Properties predicted by machine learning for real and hypothetical materials

Q: What does ML-r2SCAN+rVV10 with HSE06 band edges give for NaTaO₃(001) (orthorhombic perovskite type) with a Pt(111) overlayer?
A: The n-type Schottky barrier is 0.95 eV.

Task: estimate the ML-r2SCAN+rVV10 with HSE06 band edges result for In(101) on GeO2(110) (rutile structure).
Answer: n-type Schottky barrier 0.42 eV

Task: estimate the ML-r2SCAN+rVV10 with HSE06 band edges result for TiAl(101) on ZnGa2O4(001) (spinel structure).
Answer: n-type Schottky barrier 0.27 eV

Task: estimate the ML-r2SCAN+rVV10 with HSE06 band edges result for Ga(010) on WO3(001) (monoclinic tungsten trioxide structure).
Answer: n-type Schottky barrier 0.07 eV

Q: What does ML-r2SCAN+rVV10 with HSE06 band edges give for In(101) on SrF2(111) (fluorite structure)?
A: The n-type Schottky barrier is 3.13 eV.

Task: estimate the ML-r2SCAN+rVV10 with HSE06 band edges result for MgSiN₂(010) (β-NaFeO2 type) with a Ce(001) overlayer.
Answer: n-type Schottky barrier 2.43 eV

Q: What does ML-r2SCAN+rVV10 with HSE06 band edges give for Ca(111) on Al2O3(01−12) (corundum structure)?
A: The n-type Schottky barrier is 2.89 eV.

Task: estimate the ML-r2SCAN+rVV10 with HSE06 band edges result for LaPO₄(010) (monazite type) with a CuAu(101) overlayer.
Answer: n-type Schottky barrier 3.97 eV

Q: What does ML-r2SCAN+rVV10 with HSE06 band edges give for Mg(0001) on Ca-ended CaTiO3(010) (orthorhombic perovskite structure)?
A: The n-type Schottky barrier is 0.32 eV.

Task: estimate the ML-r2SCAN+rVV10 with HSE06 band edges result for BaWO₄(101) (scheelite type) with a Ta(110) overlayer.
Answer: n-type Schottky barrier 1.25 eV

Q: What does ML-r2SCAN+rVV10 with HSE06 band edges give for BaWO₄(001) (scheelite type) with a Ce(111) overlayer?
A: The n-type Schottky barrier is 1.14 eV.

Task: estimate the ML-r2SCAN+rVV10 with HSE06 band edges result for PbF₂(111) (fluorite type) with a Li(110) overlayer.
Answer: n-type Schottky barrier 1.33 eV

Q: What does ML-r2SCAN+rVV10 with HSE06 band edges give for ZrO2-terminated BaZrO₃(001) (cubic perovskite type) with a Ru(0001) overlayer?
A: The n-type Schottky barrier is 1.79 eV.

Q: What does ML-r2SCAN+rVV10 with HSE06 band edges give for ZrO₂(210) (polar orthorhombic hafnia structure) with a Rh(001) overlayer?
A: The n-type Schottky barrier is 2.47 eV.

Task: estimate the ML-r2SCAN+rVV10 with HSE06 band edges result for SrF₂(110) (fluorite type) with a Co(0001) overlayer.
Answer: n-type Schottky barrier 3.85 eV

Q: What does ML-r2SCAN+rVV10 with HSE06 band edges give for CuZn(110) on Si3N4(10−10) (β-silicon nitride structure)?
A: The n-type Schottky barrier is 3.57 eV.

Q: What does ML-r2SCAN+rVV10 with HSE06 band edges give for Sn-terminated CaSnO₃(010) (orthorhombic perovskite type) with a Pd(001) overlayer?
A: The n-type Schottky barrier is 1.91 eV.

Q: What does ML-r2SCAN+rVV10 with HSE06 band edges give for BaWO₄(101) (scheelite type) with a V(110) overlayer?
A: The n-type Schottky barrier is 1.13 eV.

Q: What does ML-r2SCAN+rVV10 with HSE06 band edges give for HfO₂(210) (polar orthorhombic hafnia structure) with a CuPd(110) overlayer?
A: The n-type Schottky barrier is 3.07 eV.

Q: What does ML-r2SCAN+rVV10 with HSE06 band edges give for Al3Sc(111) on GeO2(100) (rutile structure)?
A: The n-type Schottky barrier is -0.06 eV.

Q: What does ML-r2SCAN+rVV10 with HSE06 band edges give for TiO2-terminated BaTiO₃(001) (cubic perovskite type) with a Hf(0001) overlayer?
A: The n-type Schottky barrier is -0.09 eV.

Q: What does ML-r2SCAN+rVV10 with HSE06 band edges give for CaWO₄(001) (scheelite type) with a W(110) overlayer?
A: The n-type Schottky barrier is 1.36 eV.

Task: estimate the ML-r2SCAN+rVV10 with HSE06 band edges result for YTaO₄(1̄11) (M′-fergusonite type) with a Pb(111) overlayer.
Answer: n-type Schottky barrier 1.48 eV

Q: What does ML-r2SCAN+rVV10 with HSE06 band edges give for YF₃(001) (β-YF3 type) with an In(101) overlayer?
A: The n-type Schottky barrier is 3.93 eV.